Surrogate-model predictions (not calculations):

When N at the O position (N$_\text{O}$) in ordered Sr$_{0.25}$Ca$_{0.75}$CO$_3$ in R32, no. 155 is calculated with ML-r²SCAN with HSE06 band edges (remark: further charges may be stable), the ε(-/0) − E$_v$ is 2.8 eV. When Li at the Mg position (Li$_\text{Mg}$) in Mg$_2$MnO$_4$ in Cmc2$_1$, no. 36 is calculated with ML-HSE06 (remark: further charges may be stable), the ε(-/0) − E$_v$ is 0.8 eV. When a F self-interstitial (F$_\text{i}$) in K$_2$VOF$_5$ in Cm, no. 8 is calculated with ML-r²SCAN with HSE06 band edges (remark: further charges may be stable), the ε(-/0) − E$_v$ is 2.8 eV. We ran ML-HSE06 on O on Se's site in Rb2HfSe3 in P21/m (remark: further charges may be stable) and found that its ε(-/0) − E$_v$ is 2.4 eV. We ran ML-DD-RSH-CAM on N on S's site in NbS4 in C2/c (remark: further charges may be stable) and found that its ε(-/0) − E$_v$ is 1.1 eV. When Rh at the Si position (Rh$_\text{Si}$) in SiS$_2$ in P2$_1$/c, no. 14 is calculated with ML-r²SCAN+rVV10 with HSE06 band edges (remark: further charges may be stable), the ε(-/0) − E$_v$ is 2.0 eV. When Nb at the Mo position (Nb$_\text{Mo}$) in La$_3$Mo$_4$O$_{16}$F in P$\bar{1}$, no. 2 is calculated with ML-r²SCAN with HSE06 band edges (remark: further charges may be stable), the ε(-/0) − E$_v$ is 1.3 eV. We ran ML-r²SCAN with HSE06 band edges on Fe at the In position (Fe$_\text{In}$) in BaIn$_2$O$_4$ in P2$_1$/c, no. 14 (remark: further charges may be stable) and found that its ε(-/0) − E$_v$ is 2.8 eV. When S at the F position (S$_\text{F}$) in L-Mg$_2$NF is calculated with ML-r²SCAN with HSE06 band edges (remark: further charges may be stable), the ε(-/0) − E$_v$ is 1.2 eV. We ran ML-DD-RSH-CAM on N at the Se position (N$_\text{Se}$) in 2H ε-GaSe (remark: further charges may be stable) and found that its ε(-/0) − E$_v$ is 0.5 eV. When Mo at the Ta position (Mo$_\text{Ta}$) in ScTaO$_4$ in Pnc2, no. 30 is calculated with ML-DD-RSH-CAM (remark: further charges may be stable), the ε(-/0) − E$_v$ is 4.3 eV. When a S vacancy (V$_\text{S}$) in SrLi$_2$Zn$_2$S$_4$ in Immm, no. 71 is calculated with ML-DD-RSH-CAM (remark: further charges may be stable), the ε(-/0) − E$_v$ is 3.8 eV. We ran ML-HSE06 on a Se vacancy (V$_\text{Se}$) in Mg$_4$Cd$_8$Se$_3$S$_9$ in R$\bar{3}$, no. 148 (remark: further charges may be stable) and found that its ε(-/0) − E$_v$ is 2.4 eV. When a Te vacancy (V$_\text{Te}$) in ordered Mg$_{0.4}$Cd$_{0.6}$Te$_{0.2}$S$_{0.8}$ in I$\bar{4}$m2, no. 119 is calculated with ML-HSE06 (remark: further charges may be stable), the ε(-/0) − E$_v$ is 1.4 eV. We ran ML-r²SCAN+rVV10 with HSE06 band edges on Li at the Sr position (Li$_\text{Sr}$) in Sr$_3$AlSb$_3$ in Cmce, no. 64 (remark: further charges may be stable) and found that its ε(-/0) − E$_v$ is 0.1 eV. When V on Zr's site in Lu2ZrO5 in Cmcm is calculated with ML-HSE06 (remark: further charges may be stable), the ε(-/0) − E$_v$ is 3.2 eV. When an Al dopant on a C site (AlC) in CuB13C2 in Imma is calculated with ML-HSE06 (remark: further charges may be stable), the ε(-/0) − E$_v$ is 1.7 eV. When Al at the Si position (Al$_\text{Si}$) in Ba$_2$GaSiP in P2$_1$/m, no. 11 is calculated with ML-r²SCAN+rVV10 with HSE06 band edges (remark: further charges may be stable), the ε(-/0) − E$_v$ is 0.2 eV. When Mg on Lu's site in Lu3AlS6 in Ia-3 is calculated with ML-r²SCAN+rVV10 with HSE06 band edges (remark: further charges may be stable), the ε(-/0) − E$_v$ is 0.4 eV. We ran ML-DD-RSH-CAM on a Te vacancy (V$_\text{Te}$) in BaGeSnTe$_4$ in P2$_1$/m, no. 11 (remark: further charges may be stable) and found that its ε(-/0) − E$_v$ is 1.0 eV. We ran ML-HSE06 on C at the Te position (C$_\text{Te}$) in ZnBe$_3$Te$_4$ in P$\bar{4}$3m, no. 215 (remark: further charges may be stable) and found that its ε(-/0) − E$_v$ is 0.2 eV. We ran ML-r²SCAN with HSE06 band edges on a Si vacancy (V$_\text{Si}$) in MgSiN$_2$ in Ima2, no. 46 (remark: further charges may be stable) and found that its ε(-/0) − E$_v$ is 2.1 eV. We ran ML-r²SCAN with HSE06 band edges on Cl at the O position (Cl$_\text{O}$) in Zn$_4$O(AsO$_4$)$_2$ in P2$_1$/c, no. 14 (remark: further charges may be stable) and found that its ε(-/0) − E$_v$ is 3.3 eV. When a Zn vacancy (V$_\text{Zn}$) in alpha-BaZn$_2$P$_2$ is calculated with ML-HSE06 (remark: further charges may be stable), the ε(-/0) − E$_v$ is 0.0 eV. When Ir at the Ge position (Ir$_\text{Ge}$) in Al$_6$Ge$_5$ in R$\bar{3}$c, no. 167 is calculated with ML-r²SCAN with HSE06 band edges (remark: further charges may be stable), the ε(-/0) − E$_v$ is 0.5 eV. When Fe at the Al position (Fe$_\text{Al}$) in AlN in P3m1, no. 156 is calculated with ML-HSE06 (remark: further charges may be stable), the ε(-/0) − E$_v$ is 3.4 eV. When Pb at the Bi position (Pb$_\text{Bi}$) in BiTi$_2$TaO$_8$ in C2/m, no. 12 is calculated with ML-HSE06 (remark: further charges may be stable), the ε(-/0) − E$_v$ is 0.7 eV. We ran ML-DD-RSH-CAM on P on the S site (P$_\text{S}$) in AgPH$_2$S$_4$ in P1, no. 1 (remark: further charges may be stable) and found that its ε(-/0) − E$_v$ is 2.0 eV. When N at the O position (N$_\text{O}$) in Mg$_3$V$_2$O$_8$ in R$\bar{3}$m, no. 166 is calculated with ML-r²SCAN with HSE06 band edges (remark: further charges may be stable), the ε(-/0) − E$_v$ is 2.6 eV. We ran ML-r²SCAN with HSE06 band edges on interstitial H (H$_\text{i}$) in Ca$_3$Cu$_2$Zn$_2$As$_4$ in P$\bar{3}$m1, no. 164 (remark: further charges may be stable) and found that its ε(-/0) − E$_v$ is 0.0 eV. We ran ML-r²SCAN with HSE06 band edges on C at the P position (C$_\text{P}$) in LaSiP$_3$ in P2$_1$/c, no. 14 (remark: further charges may be stable) and found that its ε(-/0) − E$_v$ is 0.4 eV. We ran ML-HSE06 on N at the O position (N$_\text{O}$) in K$_2$Na$_4$Be$_2$O$_5$ in P4$_2$/mnm, no. 136 (remark: further charges may be stable) and found that its ε(-/0) − E$_v$ is 3.2 eV.